Machine-learning estimates for materials that may not exist.

| compound | symmetry | functional | shear modulus [GPa] |
|---|---|---|---|
| SnScCuS3 | Pnma | ML-r2SCAN+D4 | 31.0 |
| V8MoC6Sb2 | Cm | ML-r²SCAN | 95 |
| SnSc3Sb3Te4 | C2 | ML-r2SCAN+rVV10 | 30.9 |
| CoSb3S8N8H20F24 | P1 | ML-r2SCAN+rVV10 | 8.2 |
| CuIn5Mg2Ca4Sr | P41 | ML-r²SCAN | 22.6 |
| Cs3AsCl6 | P21/c | ML-r2SCAN+rVV10 | 7.0 |
| BaNi7Pt5 | Imm2 | ML-r²SCAN | 64 |
| SrMnGaS6 | C2/m | ML-r2SCAN+U | 20.1 |
| Zn4Ca3Si2 | C2/m | ML-r²SCAN | 39.2 |
| Ti13Sc11N22 | C2/m | ML-r²SCAN | 179 |
| SnHfY2SeS | I41/amd | ML-r²SCAN | 48.4 |
| Y3NiGa2Al3 | P-62m | ML-r²SCAN | 69 |
| Be13Ho | Fm-3c | ML-r²SCAN | 133 |
| KCa3HoAl2Ge3O14 | P1 | ML-r2SCAN+rVV10 | 50 |
| TiSe2O8 | C2/c | ML-r2SCAN+rVV10 | 21.0 |
| Co3FeRe2 | Pma2 | ML-r²SCAN | 117 |